Predictions of a model fitted to DFT (not first-principles results):

Within ML-r2SCAN+rVV10, GaHfLaAlOx glass (Ga:Hf:La:Al = 43:34:17:6) (remark: a learned potential made the glass) is found to have a Young's modulus of elasticity of 113 GPa.
Within ML-r2SCAN+rVV10, amorphous Sb35S52Se13 (remark: a learned potential made the glass) is found to have a Young's modulus of elasticity of 20.2 GPa.
hafnium strontium oxide glass (Sr/(Hf+Sr) = 0.17) was studied in ML-r2SCAN+rVV10 (remark: a learned potential made the glass), where its Young's modulus of elasticity equals 126 GPa.
Within ML-r2SCAN+rVV10, amorphous Al39Si33Zr17B11 oxynitride with 44% N (remark: a learned potential made the glass) is found to have a Young's modulus of elasticity of 152 GPa.
SnSiGaOx glass (Sn:Si:Ga = 71:16:13) was studied in ML-r2SCAN+rVV10 (remark: a learned potential made the glass), where its Young's modulus of elasticity equals 113 GPa.
AlBSiMgOx glass (Al:B:Si:Mg = 39:33:19:9) was studied in ML-r2SCAN+rVV10 (remark: a learned potential made the glass), where its Young's modulus of elasticity equals 79 GPa.
Within ML-r2SCAN+rVV10, InSiSnOx glass (In:Si:Sn = 55:33:12) (remark: a learned potential made the glass) is found to have a Young's modulus of elasticity of 94 GPa.
La-Al-O-N glass (cation ratio La:Al = 82:18, N/(N+O) = 0.18) was studied in ML-r2SCAN+rVV10 (remark: a learned potential made the glass), where its Young's modulus of elasticity equals 79 GPa.
amorphous Si90Cu10 at 2.271 g/cm³ was studied in ML-r2SCAN+rVV10 (remark: a learned potential made the glass), where its Young's modulus of elasticity equals 112 GPa.
HfZrLaOx glass (Hf:Zr:La = 52:28:20) was studied in ML-r2SCAN+rVV10 (remark: a learned potential made the glass), where its Young's modulus of elasticity equals 127 GPa.
amorphous Ge39As13Sb7Te41 was studied in ML-r2SCAN+rVV10 (remark: a learned potential made the glass), where its Young's modulus of elasticity equals 29.6 GPa.
glassy Co–Fe–Y–Si (45 at.% Co, 30 at.% Fe, 9 at.% Y and 16 at.% Si) was studied in ML-r2SCAN (remark: a learned potential made the glass; the modulus is about 15% above a fully relaxed glass's), where its Young's modulus of elasticity equals 135 GPa.
amorphous C71Si20N9 at 2.705 g/cm³ was studied in ML-r2SCAN+rVV10 (remark: a learned potential made the glass), where its Young's modulus of elasticity equals 283 GPa.
Within ML-r2SCAN+rVV10, SiGeBOx glass (Si:Ge:B = 66:20:14) (remark: a learned potential made the glass) is found to have a Young's modulus of elasticity of 54 GPa.
Within ML-r2SCAN+rVV10, amorphous C65H35 at 2.452 g/cm³ (remark: a learned potential made the glass) is found to have a Young's modulus of elasticity of 371 GPa.
SiGeSrOx glass (Si:Ge:Sr = 71:21:8) was studied in ML-r2SCAN+rVV10 (remark: a learned potential made the glass), where its Young's modulus of elasticity equals 61 GPa.
Within ML-r2SCAN+rVV10, TaSrHfOx glass (Ta:Sr:Hf = 46:31:23) (remark: a learned potential made the glass) is found to have a Young's modulus of elasticity of 84 GPa.
Within ML-r2SCAN+rVV10, amorphous Ti57Sc23Si20 oxide (remark: a learned potential made the glass) is found to have a Young's modulus of elasticity of 110 GPa.
Within ML-r2SCAN+rVV10, HfTaSiOx glass (Hf:Ta:Si = 71:21:8) (remark: a learned potential made the glass) is found to have a Young's modulus of elasticity of 130 GPa.
Sb–Te–S glass (23 at.% Sb, 29 at.% Te and 48 at.% S) was studied in ML-r2SCAN+rVV10 (remark: a learned potential made the glass), where its Young's modulus of elasticity equals 19.8 GPa.
glassy Fe–Co–B (82 at.% Fe, 3 at.% Co and 15 at.% B) was studied in ML-r2SCAN (remark: a learned potential made the glass; the modulus is about 15% above a fully relaxed glass's), where its Young's modulus of elasticity equals 164 GPa.
amorphous Ca38Al31Se31 oxide was studied in ML-r2SCAN+rVV10 (remark: a learned potential made the glass), where its Young's modulus of elasticity equals 67 GPa.
Within ML-r2SCAN+rVV10, Si-B-O-N glass (cation ratio Si:B = 96:4, N/(N+O) = 0.55) (remark: a learned potential made the glass) is found to have a Young's modulus of elasticity of 171 GPa.
Within ML-r2SCAN+rVV10, Al-Si-O-N glass (cation ratio Al:Si = 50:50, N/(N+O) = 0.14) (remark: a learned potential made the glass) is found to have a Young's modulus of elasticity of 122 GPa.
AlSiYOx glass (Al:Si:Y = 68:21:11) was studied in ML-r2SCAN+rVV10 (remark: a learned potential made the glass), where its Young's modulus of elasticity equals 124 GPa.
Within ML-r2SCAN+rVV10, amorphous Si54Ta46 at 2.618 g/cm³ (remark: a learned potential made the glass) is found to have a Young's modulus of elasticity of 204 GPa.
AlNbHfOx glass (Al:Nb:Hf = 43:39:18) was studied in ML-r2SCAN+rVV10 (remark: a learned potential made the glass), where its Young's modulus of elasticity equals 115 GPa.
Within ML-r2SCAN+rVV10, AlScSiOx glass (Al:Sc:Si = 72:19:9) (remark: a learned potential made the glass) is found to have a Young's modulus of elasticity of 140 GPa.
Within ML-r2SCAN+rVV10, amorphous C60H20Si20 at 2.353 g/cm³ (remark: a learned potential made the glass) is found to have a Young's modulus of elasticity of 189 GPa.
Within ML-r2SCAN+rVV10, amorphous Al72Zr28 oxynitride with 49% N (remark: a learned potential made the glass) is found to have a Young's modulus of elasticity of 172 GPa.
SiPbOx glass (Si:Pb = 58:42) was studied in ML-r2SCAN+rVV10 (remark: a learned potential made the glass), where its Young's modulus of elasticity equals 43.4 GPa.
Si-Al-O-N glass (cation ratio Si:Al = 93:7, N/(N+O) = 0.68) was studied in ML-r2SCAN+rVV10 (remark: a learned potential made the glass), where its Young's modulus of elasticity equals 204 GPa.